Estimates, from a fitted model

For each compound: ML-estimated band gap energy [eV]; ML-estimated H_V [HV]
HPbC2O0.1S0.9N3 = 3.5 150
EuAg2GeSe4 = 1.8 158
TmI0.9Cl0.1O = 4.5 315
Sn0.13Te0.28Pb0.72Se0.87 = 0.32 64
Ge4P4Ru = 1.5 888
Rb1.5Cs0.5SnI2Br4 = 1.8 61
CsNa8(Al7O12)3 = 5.9 862
NaYb3O5 = 4.1 780
AgPPd3Se8 = 1.1 203
F2O3WZn2 = 2.7 582
NaTi0.75Cr0.25S2 (R-3m) = 0.9 297
K4Zn7Sb2As4 = 0.8 236
Gd0.17Y0.83PO4 = 8.0 750
EuHoSiS4 = 2.1 305
SnSb2Te2.8S1.2 = 0.53 76
GdLu3H12 = 2.3 616
Cs2Cd3Se4 = 2.7 100
Cu0.9Al0.9Se2.1 (I-42d) = 2.6 321
HfN0.75P0.25Cl0.7 = 2.3 775
Ru0.97Rh0.03Se1.96 = 0.8 1148
Al0.41Ga0.59Bi0.0318P0.9682 = 2.1 789
LiTa0.9Nb0.1O3 = 4.3 873
Ba2PrGaSe5 = 2.1 271
Ag3PSe4 = 1.6 124